Formula	Symmetry	Functional	Effective mass of a hole (m*_h) [m0]
Cs4Sr2Cd4Se7S	C2/m, No. 12	ML-r2SCAN+rVV10	1.56
Ba3Ti2O6(O2)	Cm, No. 8	ML-r2SCAN+U	4.3